Throughout this document, values are a machine-learned model's estimates of what the named functional would produce, not calculations or measurements. Some random noise has been added.

For a system consisting of rock salt-structured TiN(001) coated with Pd(111), with carbon at 4.5 atoms per nm² at the boundary (remark: this method has passed no lab check, and failed one on pairs that react), the surrogate r²SCAN+rVV10 work of separation is 2.0 J/m^2.
Checked the surrogate r²SCAN+rVV10 film-substrate work of separation (including relaxation, with the impurity remaining on the surface where it is more stable) for the NiAl(110)/Ti-terminated aluminium diboride-structured TiB2(0001) stack with oxygen at a dose of 5.7e14 cm^-2 between the layers (remark: this method has passed no lab check, and failed one on pairs that react) and got 1.78 J/m^2.
In the surrogate DFT-r2SCAN description of TiN(001) bonded to Si-terminated A15-structured V3Si(111) with oxygen at 0.31 monolayer coverage in between (remark: not checked against measurements), the impurity-modified work of separation is 1.0 J/m^2.
The work of separation obtained with surrogate r²SCAN+rVV10 for the Ag(001)/CuAl2-structured Ta2B(101) interface with a sheet density of 9.9e14 phosphorus atoms per cm² (remark: this method has passed no lab check, and failed one on pairs that react) is 1.05 J/m^2.
